Fm-3m BaO(100) on P213 ZrOS(100) / ML-r²SCAN+rVV10 with HSE06 band edges / valence band discontinuity ΔE<sub>v</sub> (positive if higher in BaO) -0.62 eV